Output of a DFT surrogate for possibly hypothetical materials.

Calculations on Cu4Ga3Sn3 (P3m1) with ML-r2SCAN meta-GGA yield a G of 27.7 GPa.
Calculations on the (0 1 -1) surface of CaP4O11 (P-1) (from the bulk band edges) with ML-HSE06 hybrid DFT yield a VBM depth below vacuum of 10.13 eV.
Calculations on RuSc on amorphous SiO2 with ML-r2SCAN meta-GGA (remark: a learned potential made the glass; this method failed a lab check) yield a gate electrode EWF of 3.46 eV.
Calculations on the (1 1 0) surface of MgRh6Bi (Fm-3m) with ML-r2SCAN meta-GGA yield a surface energy γ of 1.66 J m-2.
With ML-r2SCAN meta-GGA, we obtain for Ge9As28Te48S15 glass (remark: a learned potential made the glass) a static relative permittivity ε_r of 19.8.
With ML-r²SCAN with HSE06 band edges, we obtain for Sr vacancy in SrO (P63mc) (in the growth that favours it most) (remark: further charges may be stable) a formation energy with the Fermi level at midgap of 1.92 eV.
With ML-r²SCAN+rVV10, we obtain for the (0 0 1) surface of CsTlSnTeO2 (Pnma) a VBM depth below vacuum of 4.37 eV.
Calculations on 25Al2O3·42.5TeO2·32.5ZrO2 glass with ML-r²SCAN+rVV10 (remark: a learned potential made the glass) yield a density of 4.70 g cm⁻³.
Calculations on Si_Al in ordered AlSb0.125As0.875 (F-43m) with ML-HSE06 hybrid DFT (remark: further charges may be stable) yield a donor level (+/0) above E_v of 1.60 eV.
Calculations on CoGa3 on AlN(10-10) with ML-r²SCAN with HSE06 band edges (remark: this method failed a lab check) yield an n-type barrier height of 2.67 eV.
Calculations on W and Ni on each other's sites in Cs2Ni2W3O12 (C2/c) (charge: 0) with ML-r2SCAN meta-GGA yield a formation energy of a pair of neighbouring anti-site defects of 4.66 eV.
With ML-HSE06+SOC, we obtain for the junction between InAs1−xPx (x = 0.5625) and In0.4375Ga0.5625As0.5625Sb0.4375 grown on In0.1875Al0.8125Sb(001) (remark: this method failed a lab check) a CBO (In0.4375Ga0.5625As0.5625Sb0.4375 relative to InAs0.4375P0.5625) of 0.02 eV.
Calculations on the (1 1 0) surface of CuSn2O5 (Cmcm) (from the bulk band edges) with ML-HSE06 hybrid DFT yield a VBM depth below vacuum of 7.18 eV.
With ML-r2SCAN meta-GGA, we obtain for Hf2AlC (P6_3/mmc) a room-temperature resistivity of 14.6 μΩ·cm.
With ML-r²SCAN+rVV10, we obtain for Fm-3m Li2Te(110) on R-3c PrAlO3(10-14) (remark: this method failed a lab check) a work of separation of 1.01 J m-2.
With ML-r2SCAN meta-GGA, we obtain for a-SiO2/(Ag,Ti)O_x/a-HfO2 (Ag:Ti = 75:25 in the interlayer) (remark: a learned potential made the glass; this method failed a lab check; the HfO2 is largely crystalline) a V_t shift of -0.859 V.